# Properties predicted by machine learning for possibly hypothetical materials

ML-DFT (r2SCAN) run on Au₃Zn₂Rb in P6/mmm, (303̄1) surface finished: electron work function = 3.4 eV
ML-r2SCAN+rVV10 with HSE06 band edges run on C2/c calcium dialuminate (110)/P4₂/mmc platinum(II) sulfide (112) heterojunction finished: valence-band offset (CaAl₄O₇ minus PtS) = -2.3 eV
ML-DFT (r2SCAN) run on amorphous Sb oxynitride with 28% N (remark: a learned potential made the glass) finished: predicted band gap including tail states = 2.0 eV
ML-DFT (r2SCAN) run on molybdenum, Sn at infinite dilution finished: solution enthalpy referenced to the pure solute element = 0.6 eV